However they are worded, all statements below give machine-learned estimates of the named method's results, not calculations or measurements. Some random noise has been added.

Our surrogate DFT (r2SCAN) estimate of the work of separation (relaxed separated slabs minus the joined interface, per unit area, with the impurity on its preferred side) for the interface between Au (111) and Ta<sub>3</sub>N<sub>5</sub> (011) containing 4.5 B atoms per square nanometre (remark: not checked against measurements) is about 0.9 J/m2.
For reference, the surrogate DFT (r2SCAN) relaxed separation energy per unit area for Au (001)/NiGe (011) with N at an areal density of 3.7 nm^-2 between film and substrate (remark: not checked against measurements) is 1.3 J/m2.
With surrogate DFT (r2SCAN), the separation energy per unit area (after relaxation, impurity kept on the side that minimizes the energy) for the Ag (001)-on-baddeleyite-type ZrO<sub>2</sub> (-111) interface carrying 9.0e14 atoms/cm² of C (remark: not checked against measurements) is 0.25 J/m2.
When Pd (001)/TaN-terminated tungsten carbide-type TaN (10-11) with O impurities at 1.3e15 cm⁻² between film and substrate (remark: not checked against measurements) is treated with surrogate DFT (r2SCAN), the work of separation is about 0.6 J/m2.
The surrogate r2SCAN+rVV10 number for the relaxed interfacial work of separation of the Au (001)/ZnF<sub>2</sub> (110) boundary decorated with 3.9e14 Mg atoms per square centimetre (remark: this method failed a lab check: a work of adhesion's change between two substrates) is 1.3 J/m2.
Our surrogate DFT (r2SCAN) estimate of the relaxed work of separation (impurity left on the energetically preferred surface) for the interface between Ni (111) and ZnAl<sub>2</sub>O<sub>4</sub> (001) containing Cl at a coverage of 0.40 ML (remark: not checked against measurements) is about 0.2 J/m2.
If you need the work of separation for Ag (111) in contact with IrO<sub>2</sub> (100) across an interface containing S at an areal density of 7.1 nm^-2 (remark: not checked against measurements), surrogate DFT (r2SCAN) gives 0.8 J/m2.
The short answer is that the surrogate r2SCAN+rVV10 interfacial work of separation for a film of Ru (0001) on Nb<sub>2</sub>O<sub>5</sub> (111) with an amount of S equivalent to 0.75 ML at the interface (remark: this method failed a lab check: a work of adhesion's change between two substrates) is 0.55 J/m2.
With the surrogate DFT (r2SCAN) functional, the relaxed separation work for Si<sub>2</sub>N<sub>2</sub>O (110) coated with Co (0001), with a sheet density of 1.3e15 Cl atoms per cm² at the boundary (remark: not checked against measurements) works out to 0.9 J/m2.
Note on the Ga (010)-on-WSi<sub>2</sub> (101) interface carrying Cl at a coverage of 1.38 ML (remark: this method has passed no lab check, and failed one on pairs that react): relaxed interfacial work of separation with surrogate r2SCAN+rVV10 is 1.67 J/m2.
Density functional theory with surrogate DFT (r2SCAN) puts the relaxed work of separation (impurity left on the energetically preferred surface) for the W (110)/Hf-terminated HfB<sub>2</sub> (0001) junction incorporating an amount of H equivalent to 0.42 ML (remark: not checked against measurements) at 3.9 J/m2.
Here the relaxed separation work (lower of the values for leaving the impurity on the film or on the substrate) for the interface between Cd (0001) and Al-terminated Ti<sub>2</sub>AlN (0001) containing C at a dose of 7.5e14 cm^-2 (remark: not checked against measurements) is given by surrogate DFT (r2SCAN) as 0.02 J/m2.
Using surrogate DFT (r2SCAN), we find that the relaxed adhesion energy (work per area to split the interface, minimized over which surface keeps the impurity) for Ca (111) deposited over P at a dose of 1.3e15 cm^-2 on ScB<sub>2</sub> (10-11) (remark: not checked against measurements) is 1.3 J/m2.
Result for an overlayer of Sn (100) on rock salt-type TaN (110) with N at an areal density of 4.9 nm^-2 at the buried interface (remark: not checked against measurements), surrogate DFT (r2SCAN) level, impurity-modified work of separation: 0.4 J/m2.
For the work of separation for AgMg (110) deposited over 7.4 atoms of C per square nanometre on baddeleyite-type ZrO<sub>2</sub> (111) (remark: this method failed a lab check: a work of adhesion's change between two substrates), the surrogate r2SCAN+rVV10 value is about 0.93 J/m2.
